Estimates, from a fitted model

For F-43m AlIn3As4, the room-temperature ML-estimated effective mass is 0.059 m_e.